Estimates for ideal, clean interfaces

formula	functional	ideal work of separation [J/m²]
Zr(0001) with an YCu5(11-21) overlayer	ML-r²SCAN+rVV10	3.3
Th(100) with a HfSi(001) overlayer	ML-r²SCAN+rVV10	2.5